Estimates, from a fitted model

# ML-estimated lattice thermal conductivity [W/mK]; ML-estimated Young's modulus E [GPa]; ML-estimated hardness [GPa]; ML-estimated enthalpy of formation [eV per atom]; ML-estimated thermal conductivity λ [W/(cm K)]
InMoPd2 is 3.78, 160, 3.1, -0.25, 0.22
CoAs0.8P1.2 is 22.5, 274, 11, -0.43, 0.15
ZnAg2Te2 is 0.396, 38.6, 0.80, -0.28, 0.0042
CdSnAu is 1.74, 55, 1.9, -0.16, 0.59
LuGeTe3 is 1.44, 40.7, 1.7, -0.78, 0.013
AgMoSe2 is 1.14, 70, 1.8, -0.46, 0.010
Pd3GeAs7 is 4.14, 118, 6.9, -0.28, 0.09
Fe2GeTe4 is 1.54, 44.2, 2.0, -0.18, 0.014
CePdAs2 is 2.71, 116, 4.0, -1.04, 0.076
Mn0.05Ti0.95B is 38.6, 410, 25, -0.88, 0.40
MgK(NiSb)2 is 2.61, 59, 3.2, -0.39, 0.23
BaAg2Te2 is 0.498, 36.7, 0.9, -0.88, 0.0046
Ti2Cu12Bi7 is 1.08, 80, 2.6, 0.00, 0.11
OsAl2Te is 4.60, 123, 4.7, -0.39, 0.11
Cs2CdSnSe4 is 0.57, 23.3, 1.0, -0.99, 0.0059
tetragonal Te2Au2Cd (P4/mbm, No. 127) is 0.67, 41.5, 1.2, -0.18, 0.052
PbS0.81Se0.19 is 1.36, 72, 0.67, -0.50, 0.014
Te0.4S0.6 is 1.71, 29.2, 0.9, -0.01, 0.016
CeRu2Ge is 4.23, 148, 7.4, -0.62, 0.09
Ce0.91Fe3.94La0.06Bi11.97 is 0.92, 70, 1.8, -0.05, 0.011
Fe2NiP is 5.6, 202, 6.6, -0.40, 0.09
Ta0.86Ni0.5Ir0.5Sb is 3.10, 160, 6.7, -0.41, 0.026
CaY2Tl2CrS8 is 1.34, 63, 2.1, -1.45, 0.0075
Au3Sb4Dy3 is 1.72, 109, 3.9, -0.89, 0.016
ZrSi0.86Ir0.14Sb is 5.00, 179, 6.8, -0.81, 0.12
NdAl8Ge0.65Au4.35 is 2.58, 129, 6.1, -0.50, 0.16
EuNi1.93Co0.02As2 is 3.69, 97, 3.3, -0.79, 0.13
cubic As12.08Ca0.9604Ce0.0196Ir4 (Im-3, No. 204) is 4.36, 162, 8, -0.51, 0.039
ScAu0.9Pd0.1 is 3.81, 110, 2.7, -0.80, 0.24
Ba0.92Fe4As0.3Sb11.74 is 1.83, 128, 4.4, -0.21, 0.018
TiOS is 4.44, 118, 4.1, -2.31, 0.046
BeSnAs2 is 17.1, 103, 6.0, -0.19, 0.11